titanium trialuminide (101) [I4/mmm] on top of magnesium bromide (0001) [P3̄m1] / ML-r2SCAN+rVV10 with HSE06 band edges (remark: this method failed a lab check) / electron barrier: 1.33 eV